Estimates from a network trained on simulations for known or invented materials (not simulated directly)

Within ML-r2SCAN+rVV10 with HSE06 band edges, a film of fcc Pt(111) on orthorhombic RbO(011) (remark: this method failed a lab check) is found to have an electron barrier of 2.7 eV.

a film of TaN(101̄0) [P6̄m2] on orthorhombic Pb₃O₄(100), fit 2 was studied in ML-r2SCAN+rVV10 with HSE06 band edges (remark: this method failed a lab check), where its electron barrier equals 0.0 eV.

a film of AlB2-type YSi₂(112̄0) on tetragonal AgGaS₂(101) was studied in ML-r2SCAN+rVV10 with HSE06 band edges (remark: this method failed a lab check), where its electron barrier equals 0.8 eV.

a film of δ-NbN(100) on tetragonal AgLaOS(001) was studied in ML-r2SCAN+rVV10 with HSE06 band edges (remark: this method failed a lab check), where its electron barrier equals 0.8 eV.

Within ML-r2SCAN+rVV10 with HSE06 band edges, a film of hcp Er(101̄0) on hexagonal BN(0001) (remark: this method failed a lab check; 4f levels left out) is found to have an electron barrier of 1.3 eV.

Within ML-r2SCAN+rVV10 with HSE06 band edges, a film of 1T'-MoTe₂(001) on orthorhombic BaBr₂(001) (remark: this method failed a lab check) is found to have an electron barrier of 3.4 eV.

Within ML-r2SCAN+rVV10 with HSE06 band edges, a film of bcc Na(100) on trirutile ZnSb₂O₆(100) (remark: this method failed a lab check) is found to have an electron barrier of -0.5 eV.

Within ML-r2SCAN+rVV10 with HSE06 band edges, a film of hexagonal Zr(101̄1) on α-BiTaO₄(010) (remark: this method failed a lab check) is found to have an electron barrier of 0.7 eV.

a film of cubic Co₂MnSi(111) on orthorhombic InVO₄(010), fit 2 was studied in ML-r2SCAN+rVV10 with HSE06 band edges (remark: this method failed a lab check), where its electron barrier equals 1.2 eV.

a film of fcc Ag(110) on orthorhombic CaCl₂(100) was studied in ML-r2SCAN+rVV10 with HSE06 band edges (remark: this method failed a lab check), where its electron barrier equals 2.7 eV.

Within ML-r2SCAN+rVV10 with HSE06 band edges, P42/mnm RuO2(100) on P-3m1 BaMg2Sb2(10-11) (remark: this method failed a lab check) is found to have an electron barrier of 1.1 eV.

a film of fluorite-type NiSi₂(111) on cubic InSb(110) was studied in ML-r2SCAN+rVV10 with HSE06 band edges (remark: this method failed a lab check), where its electron barrier equals -0.2 eV.